At the ML-r²SCAN level, a neutral tin vacancy (V_Sn) in orthorhombic Ba2SnO4 (barium tin oxide) [Pnma] (Sn-rich chemical potentials) shows a formation energy of 7.68 eV.

According to ML-HSE, cubic ZnBi2Se4 (zinc bismuth selenide) [Fd-3m] has an electronic dielectric constant of 10.7.

According to ML-r²SCAN, tetragonal ordered ZnSe0.2Te0.8 [I-4] has a clamped-ion permittivity ε_∞ computed with the r2SCAN functional of 7.57.

At the ML-HSE level, nitrogen incorporated on the oxygen sublattice (N_O) in triclinic Ra2ZrSnGe2O10 [P-1] (remark: further charges may be stable) shows a transition level ε(-1/0) measured from the VBM of 2.08 eV.

According to ML-r²SCAN, quasi-harmonic to first order, Ho8Zn3NiC8 [I4/mmm] has an α_V/3 at 300 K (r2SCAN) of 7.9 10⁻⁶/K.

According to ML-r²SCAN, a (11-20) slab of hexagonal CaInAsO [P63mc] (from the bulk band edges) has an ionisation energy of 4.41 eV.

At the ML-r²SCAN+rVV10 level, P63/mmc Ti3SiC2(0001)/Fm-3m TiN(100) (remark: this method failed a lab check) shows a work of separation per unit area of 2.96 J/m2.

According to ML-r²SCAN, the (010) surface of Ca3(BO3)2 [P-1] has an ionisation energy of 5.33 eV.

According to ML-r²SCAN+rVV10, orthorhombic Bi2S3 (bismuth sulfide) [Pnma] (remark: without LO-TO splitting) has a highest Γ-point phonon frequency of 302 cm^-1.

At the ML-r²SCAN level, a (023) slab of orthorhombic Ti3GaSn intermetallic [Cmcm] shows a WF of 4.12 eV.

At the ML-r²SCAN level, rhombohedral SrCu2Ge4S7 [R32] shows a hole effective mass m_h* of 1.23 m_e.

According to ML-r²SCAN+rVV10, W(110) on VC(001) (rock salt structure) (remark: this method failed a lab check) has an interface separation energy of 4.25 J/m2.